ML-DFT-HSE06 predicts that Zr₆H₆Cl₃N (P2₁/m) has a predicted E_g of 0.00 eV.
ML-evGW0 predicts that LiBe2GaO4 (I-4) has a predicted E_g of 8.01 eV.
ML-DFT-HSE06 gives Na₆Gd₄YScO₁₂ (P1̄) a predicted E_g of 5.54 eV.
ML-DFT-HSE06 predicts that LiLu2(OH)6Cl (P63/mcm) has a predicted E_g of 5.87 eV.
ML-DFT-HSE06 gives Cu4PdSO6 (C2) a predicted E_g of 1.19 eV.
ML-DFT-HSE06 predicts that Cu₂GaAlO₅ (Pnma) has a predicted E_g of 3.36 eV.
ML-DD-RSH-CAM with spin-orbit coupling predicts that BaBi2F8 (C2/m) has a predicted E_g of 7.30 eV.
ML-DFT-HSE06 predicts that La15MoO16Se3Te8Cl (Pm) has a predicted E_g of 1.14 eV.
ML-DFT-HSE06 predicts that LaMnTeO5 (C2/c) has a predicted E_g of 2.48 eV.
ML-DD-r²SCANH with spin-orbit coupling gives CsRb₅Se₃ (Pnma) a predicted E_g of 3.69 eV.
ML-DFT-HSE06 predicts that RaZn4F12 (P4/mmm) has a predicted E_g of 0.00 eV.
ML-DD-r²SCANH with spin-orbit coupling predicts that Ag8Si4TeSe4S7 (P1) has a predicted E_g of 2.41 eV.